Output of a DFT surrogate for materials that may not exist (not simulated directly):

[ML-r2SCAN+rVV10] Fr3TlBr4Cl8 [P21/c]: hole effective mass = 3.8 m_0
[ML-r2SCAN+rVV10] strontium selenite(111) slab [P21/c], from the bulk band edges: IP = 6.44 eV